Estimates, from a fitted model

At 300 K, Ce(SnIn)2 has an ML-estimated Debye temperature θ_D of 180 kelvins.

At 300 K, Sr2Cu2Ni(SeTe)2 has an ML-estimated Debye temperature θ_D of 180 kelvins.

At 300 K, tetragonal CaIrGe3 (I4mm) has an ML-estimated Debye temperature θ_D of 250 kelvins.

At 300 K, MoO1.79F1.21 has an ML-estimated Debye temperature θ_D of 380 kelvins.

At 300 K, Ir0.73Pt0.27Si2 has an ML-estimated Debye temperature θ_D of 350 kelvins.

At 300 K, B2SnV5 has an ML-estimated Debye temperature θ_D of 640 kelvins.

At 300 K, YbCo has an ML-estimated Debye temperature θ_D of 200 kelvins.

At 300 K, HfTaLuVCe has an ML-estimated Debye temperature θ_D of 120 kelvins.

At 300 K, Er4SBr10 has an ML-estimated Debye temperature θ_D of 150 kelvins.